Machine-learning estimates, not calculations

Q: What does ML-estimated r²SCAN give for Ni migration by the vacancy mechanism in Ge [Fd-3m] (diamond-cubic, on Ge's site, paired with a vacancy of Ge, charge +2)?
A: The migration barrier is 1.22 eV.

Task: estimate the estimated r²SCAN result for vacancy-mediated Li diffusion on the Al sublattice in corundum aluminum oxide [R-3c, no. 167] (q=-5).
Answer: migration barrier 2.16 eV

Task: estimate the surrogate r²SCAN result for Ta interstitial migration in fluorite-type calcium fluoride [Fm-3m, no. 225] (q=+2).
Answer: migration barrier 2.32 eV

Q: What does ML-HSE give for S migration by the vacancy mechanism in SiC [P63mc] (4H, on C's site, paired with a vacancy of C, charge +2)?
A: The migration barrier is 4.8 eV.

Task: estimate the ML-HSE result for vacancy-mediated Ca diffusion on the Ga sublattice in zinc-blende gallium antimonide [F-43m, no. 216] (q=-2).
Answer: migration barrier 2.02 eV

Task: estimate the ML-estimated HSE result for P interstitial migration in wurtzite beryllium oxide [P63mc, no. 186] (q=-1).
Answer: migration barrier 1.5 eV

Q: What does ML-predicted r²SCAN give for H interstitial migration in α-quartz silica [P3221, no. 154] (q=+1)?
A: The migration barrier is 0.51 eV.

Task: estimate the ML-predicted r²SCAN result for W interstitial migration in monoclinic hafnia [P21/c, no. 14] (q=0).
Answer: migration barrier 2.84 eV

Q: What does estimated r²SCAN give for vacancy-mediated Sr diffusion on the Ga sublattice in zinc-blende gallium arsenide [F-43m, no. 216] (q=-4)?
A: The migration barrier is 2.43 eV.

Task: estimate the ML-r²SCAN result for Ni interstitial migration in diamond-cubic carbon [Fd-3m, no. 227] (q=+1).
Answer: migration barrier 0.4 eV

Task: estimate the ML-predicted r²SCAN result for vacancy-mediated N diffusion on the O sublattice in tetragonal zirconium dioxide [P42/nmc, no. 137] (q=-1).
Answer: migration barrier 2.32 eV

Task: estimate the ML-estimated r²SCAN result for Se interstitial migration in α-quartz germania [P3121, no. 152] (q=+4).
Answer: migration barrier 1.35 eV

Q: What does surrogate r²SCAN give for As interstitial migration in bixbyite yttria [Ia-3, no. 206] (q=+1)?
A: The migration barrier is 1.02 eV.

Q: What does ML-r²SCAN give for Co interstitial migration in diamond-cubic silicon [Fd-3m, no. 227] (q=+2)?
A: The migration barrier is 0.6 eV.

Q: What does estimated HSE give for F interstitial migration in bixbyite scandia [Ia-3, no. 206] (q=+1)?
A: The migration barrier is 2.67 eV.

Q: What does surrogate r²SCAN give for Al interstitial migration in zircon-type hafnium silicate [I41/amd, no. 141] (q=-1)?
A: The migration barrier is 1 eV.

Q: What does estimated r²SCAN give for Br interstitial migration in zinc-blende ZnSe [F-43m, no. 216] (q=+1)?
A: The migration barrier is 0.65 eV.

Q: What does surrogate r²SCAN give for F migration by the interstitial mechanism in GaP [F-43m] (zinc-blende, charge +1)?
A: The migration barrier is 1.5 eV.

Q: What does surrogate r²SCAN give for vacancy-mediated Ti diffusion on the Si sublattice in fluorite-type nickel disilicide [Fm-3m, no. 225]?
A: The migration barrier is 1.76 eV.

Task: estimate the ML-predicted r²SCAN result for P migration by the vacancy mechanism in In2O3 [Ia-3] (bixbyite, on O's site, paired with a vacancy of O, charge +1).
Answer: migration barrier 2.23 eV

Task: estimate the ML-HSE result for vacancy-mediated O diffusion on the Te sublattice in zinc-blende cadmium telluride [F-43m, no. 216] (q=0).
Answer: migration barrier 1.71 eV

Task: estimate the ML-estimated r²SCAN result for Te migration by the vacancy mechanism in InP [F-43m] (zinc-blende, on P's site, paired with a vacancy of P, charge -2).
Answer: migration barrier 2.72 eV

Q: What does surrogate r²SCAN give for W interstitial migration in zinc-blende ZnTe [F-43m, no. 216] (q=0)?
A: The migration barrier is 1.1 eV.

Q: What does surrogate r²SCAN give for vacancy-mediated Cl diffusion on the As sublattice in zinc-blende aluminum arsenide [F-43m, no. 216] (q=+1)?
A: The migration barrier is 2.57 eV.

Task: estimate the estimated HSE result for Cu migration by the interstitial mechanism in WSe2 [P63/mmc] (bulk 2H, charge +1).
Answer: migration barrier 0.58 eV

Q: What does ML-r²SCAN give for vacancy-mediated Mo diffusion on the Al sublattice in wurtzite aluminum nitride [P63mc, no. 186] (q=-3)?
A: The migration barrier is 2.78 eV.

Q: What does ML-predicted r²SCAN give for As interstitial migration in tetragonal STO [I4/mcm, no. 140] (q=+5)?
A: The migration barrier is 1.81 eV.